These calculated values have been blurred a little, so none is exact

monoclinic HfO2, C on O's site next to W on Hf's site
functional: approximate HSE06
remark: C_O–W_Hf can rearrange into a lower defect
energy gain upon C_O(-2) + W_Hf(0) → C_O–W_Hf(-2): 0.04 eV